Approximate values from a learned model for known or invented materials (not first-principles results):

[ML-HSE06] Mg1 O6 Y2 Zr1(010) slab (space group P21/c), from the bulk band edges: VBM depth below vacuum = 7.52 eV
[ML-HSE06] Ca2 Ga1 O5 Rh1(010) slab (space group Cmc21), from the bulk band edges: VBM depth below vacuum = 6.45 eV
[ML-r²SCAN] ordered MgIn0.6Ga0.4F5(010) slab (space group Ama2), from the bulk band edges: VBM depth below vacuum = 10.26 eV
[ML-HSE06] As1 Ba2 Sb1 Sn1(100) slab (space group P21/m), from the bulk band edges: VBM depth below vacuum = 3.60 eV
[ML-HSE06] Rb12YTl3F24 (space group P-1), (001) surface, from the bulk band edges: VBM depth below vacuum = 7.43 eV
[ML-r2SCAN+rVV10] Ag2 Mg2 Sb4 Sr3(10-10) slab (space group P-3m1), from the bulk band edges: VBM depth below vacuum = 2.79 eV
[ML-HSE06] K2NbF6 (space group P-3m1), (10-10) surface, from the bulk band edges: VBM depth below vacuum = 3.66 eV
[ML-r²SCAN] ZnFeInO4 (space group P2/m), (100) surface, from the bulk band edges: VBM depth below vacuum = 5.97 eV
[ML-r²SCAN] Au3 Ba1 Ga1 S4(100) slab (space group Pbca), from the bulk band edges: VBM depth below vacuum = 5.09 eV
[ML-r2SCAN+rVV10] As27 Ca1 Ga25 Sn1(11-20) slab (space group R3m), from the bulk band edges: VBM depth below vacuum = 4.89 eV
[ML-r2SCAN+U] Ca1 O5 Sc2 Sr1(010) slab (space group P21), from the bulk band edges: VBM depth below vacuum = 5.68 eV
[ML-r2SCAN+U] InP2O6 (space group P-1), (010) surface, from the bulk band edges: VBM depth below vacuum = 7.71 eV